Machine-learned estimates follow: all values approximate what the named method would give, and none is a calculation or measurement. Some random noise has been added.

System: one H atom in an interstitial position at the interface of Nb2Se3 on silicon (110) (remark: an idealized interface); functional: ML-estimated r2SCAN meta-GGA; interface segregation energy (lowest-energy interface site minus semiconductor bulk site): -1.59 eV.
We report the ML-estimated r2SCAN meta-GGA best-site segregation energy (interface minus semiconductor interior) for an extra Mo atom between lattice sites at the interface of thallium on SiGe (100) (remark: an idealized interface) as about -0.4 eV.
The ML-estimated r2SCAN meta-GGA result for the segregation energy per dopant atom of Zn on a host lattice site at the interface of silicon (111) with an overlayer of LaIr5 (remark: an idealized interface) is -2.4 eV.
Result for the ditantalum silicide/SiGe (100) heterointerface hosting one Mo atom in an interstitial position (remark: an idealized interface), ML-estimated r2SCAN meta-GGA level, interfacial segregation energy: -2.6 eV.
Result for In at a site normally held by Ge at the boundary between germanium (100) and a film of VIr3 (remark: an idealized interface), ML-estimated r2SCAN meta-GGA level, segregation energy per dopant atom: -1.1 eV.
According to ML-estimated r2SCAN meta-GGA, the segregation energy per atom (most stable interface position minus a position inside the semiconductor) for an extra Mn atom between lattice sites at the buried interface of pentatungsten trisilicide (W5Si3 type)-covered silicon (111) (remark: an idealized interface) equals -2.58 eV.
System: one Pd atom in an interstitial position at the boundary between silicon (100) and a film of lanthanum (fcc) (remark: an idealized interface); functional: ML-estimated r2SCAN meta-GGA; interfacial segregation energy: -1.29 eV.
For the Ga_Si substitutional defect located at the silicon (100)/Ca5Ge3 (relaxed from COD 1525750) boundary (remark: an idealized interface), ML-estimated r2SCAN meta-GGA gives the bulk-to-interface segregation energy as about -0.76 eV.
For the best-site segregation energy for one Se atom in place of a host Si atom placed at the a-Y0.6B0.4O1.5-on-silicon (100) interface (remark: an idealized interface; a learned potential made the glass), the ML-estimated r2SCAN meta-GGA value is about -1.2 eV.
For reference, the ML-estimated r2SCAN meta-GGA energy of segregation (dopant at the optimal interface site minus dopant in the semiconductor) for an interstitial Na atom located at the silicon (100)/YIr boundary (remark: an idealized interface) is -1.3 eV.
For the segregation energy (energy change on moving the dopant from inside the semiconductor to its most stable interface site) of the C-on-Si substitution at the plane of contact between yttrium monotelluride (relaxed from COD 9008769) and silicon (111) (remark: an idealized interface), ML-estimated r2SCAN meta-GGA yields about -0.4 eV.
For the interfacial segregation energy (energy at the preferred interface site, taking the semiconductor interior as zero) for the Pd interstitial at the junction of C49-TiSi2 and SiGe (100) (remark: an idealized interface), the ML-estimated r2SCAN meta-GGA value is about -1.72 eV.
If you need the interface segregation energy for a single Li interstitial at the interface between cobalt disilicide (fluorite type) and SiGe (100) (remark: an idealized interface), ML-estimated r2SCAN meta-GGA gives about -1.4 eV.
Evaluating the segregation energy (dopant energy at the best interface site minus that inside the semiconductor) for an interface between lanthanum monogermanide (relaxed from COD 7222537) and silicon (111) containing one Be atom in place of a host Si atom (remark: an idealized interface) with ML-estimated r2SCAN meta-GGA gives -1.6 eV.
The ML-estimated r2SCAN meta-GGA data give the interfacial segregation energy for the erbium monosilicide (CrB type)/SiGe (100) heterointerface hosting substitutional Mg (remark: an idealized interface) as -1.6 eV.
Next is an interface between titanium digermanide and SiGe (100) containing the Ga_Si substitutional defect (remark: an idealized interface), where ML-estimated r2SCAN meta-GGA puts the solute segregation energy (energy with the dopant at its preferred interface site less that with it in the semiconductor) at about -0.08 eV.
